Approximate values from a learned model

When tetragonal NiF₂ (100)/rhombohedral MgAl₂Se₄ (0001) is calculated with ML-r²SCAN+rVV10 (remark: this method failed a lab check), the work of separation per unit area is 0.2 J/m^2.
When cubic ZrC (100)/cubic Ag₂O (100) is calculated with ML-r²SCAN+rVV10 (remark: this method failed a lab check), the work of separation per unit area is 2.4 J/m^2.
When cubic NiAl (110)/emplectite BiCuS₂ (001) is calculated with ML-r²SCAN+rVV10 (remark: this method failed a lab check), the work of separation per unit area is 1.2 J/m^2.
When Pm-3m YPd3(100) on P21/c ZrO2(110) is calculated with ML-r²SCAN+rVV10 (remark: this method failed a lab check), the work of separation per unit area is 1.8 J/m^2.
When Pm-3m K3AuO(110) on P21 Te2O5(001) is calculated with ML-r²SCAN+rVV10 (remark: this method failed a lab check), the work of separation per unit area is 1.0 J/m^2.
We ran ML-r²SCAN+rVV10 on orthorhombic InS (101)/monoclinic HfSe₃ (001) (remark: this method failed a lab check) and found that its work of separation per unit area is 0.3 J/m^2.
When hexagonal VP (10-10)/orthorhombic Si₂N₂O (110) is calculated with ML-r²SCAN+rVV10 (remark: this method failed a lab check), the work of separation per unit area is 1.3 J/m^2.
We ran ML-r²SCAN+rVV10 on trigonal CaCd₂P₂ (0001)/tetragonal BaSe₃ (100) (remark: this method failed a lab check) and found that its work of separation per unit area is 0.5 J/m^2.
When rhombohedral BaTiF₆ (01-12)/tetragonal WSi₂ (101) is calculated with ML-r²SCAN+rVV10 (remark: this method failed a lab check), the work of separation per unit area is 0.5 J/m^2.
We ran ML-r²SCAN+rVV10 on hexagonal Ti₂AlC (0001)/fcc Cu (111), fit 4 (remark: this method failed a lab check) and found that its work of separation per unit area is 4.3 J/m^2.
We ran ML-r²SCAN+rVV10 on hexagonal ZnO (11-20)/orthorhombic Bi₂GeO₅ (100) (remark: this method failed a lab check) and found that its work of separation per unit area is 2.0 J/m^2.
When hexagonal C (0001)/hexagonal MnAs (10-10) is calculated with ML-r²SCAN+rVV10 (remark: this method failed a lab check), the work of separation per unit area is 0.3 J/m^2.